{"formula": "monoclinic MoSnHo₂O₄F₈", "sg": "#14", "xc": "ML-r2SCAN shifted to the HSE06 gap", "direct absorption at 589 nm [per μm]": 0.0}
{"formula": "triclinic C₁₀H₂₂NiI₄O₁₆As₄", "sg": "#2", "xc": "ML-r2SCAN+rVV10 shifted to the HSE06 gap", "direct absorption at 589 nm [per μm]": 0.0}
{"formula": "monoclinic MnPO₃", "sg": "#14", "xc": "ML-r2SCAN+U shifted to the HSE06 gap", "direct absorption at 589 nm [per μm]": 0.0}
{"formula": "rhombohedral Zn₄KSb₃O₁₂", "sg": "#146", "xc": "ML-r2SCAN shifted to the HSE06 gap", "direct absorption at 589 nm [per μm]": 0.0}
{"formula": "K2RuBr2F4", "sg": "C2/m", "xc": "ML-r2SCAN shifted to the HSE06 gap", "direct absorption at 589 nm [per μm]": 0.0}
{"formula": "monoclinic PaCaCs₆Cl₁₄", "sg": "#8", "xc": "ML-r2SCAN+rVV10 shifted to the HSE06 gap", "direct absorption at 589 nm [per μm]": 0.0}
{"formula": "Cs2ZrBr4Cl2", "sg": "C2/m", "xc": "ML-r2SCAN+rVV10 shifted to the HSE06 gap", "direct absorption at 589 nm [per μm]": 0.0}
{"formula": "tetragonal scandium oxyiodide (ScOI)", "sg": "#129", "xc": "ML-r2SCAN+rVV10 shifted to the HSE06 gap", "direct absorption at 589 nm [per μm]": 0.0}
{"formula": "orthorhombic Ag₂SrGeS₄", "sg": "#31", "xc": "ML-r2SCAN+rVV10 shifted to the HSE06 gap", "direct absorption at 589 nm [per μm]": 0.0}
{"formula": "Pu2VCl8", "sg": "C2/m", "xc": "ML-r2SCAN+U+rVV10 shifted to the HSE06 gap", "direct absorption at 589 nm [per μm]": 0.0}
{"formula": "monoclinic AlNaSi₂O₆", "sg": "#14", "xc": "ML-r2SCAN shifted to the HSE06 gap", "direct absorption at 589 nm [per μm]": 0.0}
{"formula": "SrCo3Fe8O16", "sg": "P-4m2", "xc": "ML-r2SCAN+U shifted to the HSE06 gap", "direct absorption at 589 nm [per μm]": 0.1}